Estimates, from a fitted model

For each compound: ML-estimated highest zone-centre phonon frequency [cm⁻¹]; ML-estimated volume per atom [Å^3]
CrTeO4 (space group Pbcn, No. 60): 806 11.49
Zn5Ga2H12S14: 2199 17.29
LiCuSn: 323 16.93
Ce(OAg)3: 512 15.67
Ca4Y6CrO16: 732 13.99
Hf0.95Zr0.05O2: 769 11.42
Gd6CrO12 (space group R-3, No. 148): 734 13.96
KB(MoO4)2: 1212 14.77
Mg1.6GeNi0.4O4 (space group Pnma): 847 10.73
KS2: 516 27.5
Dy2(GeO3)3: 889 12.92
Ca3As4SiSc: 419 23.9
La0.95Nd0.05TaO4: 848 13.59
CdTiSi2O7: 1093 11.71
Ce4B4Cl5: 668 20.5
Hg3MoO6: 862 14.97